Output of a DFT surrogate (not simulated directly):

When Al1 Cd1 Cu1 Te3 (I-42d, #122) is calculated with ML-r²SCAN and r²SCAN+rVV10, the static permittivity is 10.4.
We ran ML-r²SCAN+U and HSE06 on LaCrO4 (lanthanum chromate(V)) (I4122, #98) and found that its static permittivity is 14.3.